Estimates, from a fitted model

For each compound: ML-estimated room-temperature thermal conductivity [W/m·K]; ML-estimated formation enthalpy [eV/atom]
TmSbPd is 3.04 -1.19
Nb$_{0.4}$O$_{0.6}$ (space group Im$\bar{3}$m, no. 229) is 6.0 -2.55
Mn3Ge2Te6 is 1.60 -0.34
Sm$_3$AsO$_7$ is 1.68 -3.22
Ga$_2$Se$_{2.5}$S$_{0.5}$ is 1.70 -0.86
LiTlI$_2$ is 0.369 -0.98
PtTe$_{0.8}$Se$_{1.2}$ is 2.79 -0.31
AgDyS$_2$ (space group R$\bar{3}$m, no. 166) is 1.12 -1.53
Sb$_{0.04}$Co$_{0.96}$P$_3$ is 22.1 -0.44
LiY$_{0.34}$Lu$_{0.66}$F$_4$ is 4.00 -4.04
Tm$_3$GaAsP$_3$ is 2.10 -1.31
Ti2WO6 is 4.72 -2.83
CsAgI2 is 0.262 -1.07
Eu$_2$S$_2$Se is 1.92 -2.10
Hf$_{0.0448}$Zr$_{1.0752}$Sb$_{0.9}$Ir$_{0.98}$ is 7.0 -1.03
Tm$_3$Ga$_5$O$_{12}$ is 7.0 -2.95